Surrogate-model predictions

HfSiO4 [I41/amd], C on Si's site next to Fe on Si's site
functional: estimated HSE06 hybrid DFT
remark: shallow levels aren't counted
E_CBM - E(−/0): 5.46 eV